Estimates, from a fitted model

# ML-estimated electronic dielectric constant; ML-estimated thermal conductivity κ [W/(m K)]
La0.94Nd0.06Dy3Se6: 7.8, 0.99
CrRuO3: 9.4, 9.6
SnSr2Te2Se2: 6.7, 0.68
Fe0.9Cu0.1Cr2Se4: 13.8, 2.38
Cu4Sr2B3Sb4P3: 11.6, 11.1
GaLaSe3: 7.5, 0.92
BiTeAsSe5S3: 9.7, 0.60
ZnSc6C3F8: 4.42, 3.24
H6C3Cl3N2: 2.71, 2.06
CeBSe3: 6.5, 1.44
CaCu3Sn4O12: 4.61, 4.39
TiHoO3: 4.32, 3.14
NiCo2Y2Te5S2: 14.3, 1.18
Mg4SSe3: 5.5, 2.96
CuErSe2: 7.4, 1.40
Sr1.83Zn0.2Nb1.8O6.39: 4.34, 1.32
WBiPrO6: 5.2, 1.49
HfNF: 4.94, 6.2
In3SbF12: 2.42, 1.14
Ga0.857In0.143N: 5.2, 27.7
SmAg3Te3: 10.9, 0.436
Rb9LaFeB3S12: 3.68, 0.82
Fe0.81Cu0.19Cr2S4: 12.2, 2.85
ZrMgGd2N4: 8.1, 5.1